Properties predicted by machine learning for materials that may not exist

[ML-r2SCAN+rVV10] tetragonal WSi2(001)/C49 ZrSi2(010), fit 2 (remark: this method failed a lab check): work of separation W_sep = 3.75 J/m2
[ML-r2SCAN+rVV10] tetragonal NbO2(121)/cubic NdSe(100) (remark: this method failed a lab check): work of separation W_sep = 1.49 J/m2
[ML-r2SCAN+rVV10] cubic ZnSe(111)B/tetragonal ZrH2(112) (remark: this method failed a lab check): work of separation W_sep = 1.72 J/m2
[ML-r2SCAN+rVV10] zinc-blende BeTe(110)/tetragonal CdSnP2(110) (remark: this method failed a lab check): work of separation W_sep = 1.37 J/m2
[ML-r2SCAN+rVV10] cubic SrTiO3(110)/cubic CdSe(110) (remark: this method failed a lab check): work of separation W_sep = 0.68 J/m2
[ML-r2SCAN+rVV10] P-6m2 MoP(0001) on Fd-3m Lu2Sn2O7(110) (remark: this method failed a lab check): work of separation W_sep = 1.95 J/m2
[ML-r2SCAN+rVV10] orthorhombic CaAg(010)/rhombohedral Bi2Te3(0001) (remark: this method failed a lab check): work of separation W_sep = 1.10 J/m2
[ML-r2SCAN+rVV10] fcc Cu(111)/CsCl-type LiTl(100) (remark: this method failed a lab check): work of separation W_sep = 1.94 J/m2
[ML-r2SCAN+rVV10] Ruddlesden-Popper Ca3Ti2O7(110)/hexagonal CaAgAs(10-10) (remark: this method failed a lab check): work of separation W_sep = 1.26 J/m2
[ML-r2SCAN+rVV10] tetragonal HfSiS(001)/monoclinic ZnV2O6(201) (remark: this method failed a lab check): work of separation W_sep = 0.42 J/m2
[ML-r2SCAN+rVV10] tetragonal CsAgO(110)/cubic InSb(110) (remark: this method failed a lab check): work of separation W_sep = 0.30 J/m2
[ML-r2SCAN+rVV10] Fm-3m BaF2(110) on P63/mmc Ta2GaC(0001) (remark: this method failed a lab check): work of separation W_sep = 1.05 J/m2
[ML-r2SCAN+rVV10] cubic NaF(100)/orthorhombic Sr2Nb2O7(010) (remark: this method failed a lab check): work of separation W_sep = 0.52 J/m2
[ML-r2SCAN+rVV10] R-3m RbSmS2(0001) on I4/mmm Sr3Ti2O7(001) (remark: this method failed a lab check): work of separation W_sep = 0.25 J/m2
[ML-r2SCAN+rVV10] Fm-3m Al(110) on Pm-3m ScF3(110) (remark: this method failed a lab check): work of separation W_sep = 0.62 J/m2
[ML-r2SCAN+rVV10] tetragonal Ta2B(001)/trigonal Hf2N2S(0001) (remark: this method failed a lab check): work of separation W_sep = 3.46 J/m2
[ML-r2SCAN+rVV10] cubic Xe(110)/hexagonal GaN(11-20) (remark: this method failed a lab check): work of separation W_sep = 0.17 J/m2
[ML-r2SCAN+rVV10] orthorhombic SrNbO3(010)/enargite-type Cu3PSe4(010) (remark: this method failed a lab check): work of separation W_sep = 1.40 J/m2
[ML-r2SCAN+rVV10] monoclinic LuTaO4(010)/cubic ZnGa2O4(110) (remark: this method failed a lab check): work of separation W_sep = 1.40 J/m2
[ML-r2SCAN+rVV10] trigonal GeO2(10-11)/orthorhombic CaTiO3(001), fit 2 (remark: this method failed a lab check): work of separation W_sep = 1.65 J/m2
[ML-r2SCAN+rVV10] cubic ZnSe(110)/cubic BaS(100) (remark: this method failed a lab check): work of separation W_sep = 0.39 J/m2
[ML-r2SCAN+rVV10] orthorhombic VB(111)/rock-salt MgO(100) (remark: this method failed a lab check): work of separation W_sep = 1.07 J/m2
[ML-r2SCAN+rVV10] emplectite BiCuS2(100)/monoclinic Nb2Se3(10-1) (remark: this method failed a lab check): work of separation W_sep = 0.47 J/m2
[ML-r2SCAN+rVV10] hexagonal Pt2Ge(10-10)/rhombohedral TlErS2(0001) (remark: this method failed a lab check): work of separation W_sep = 0.69 J/m2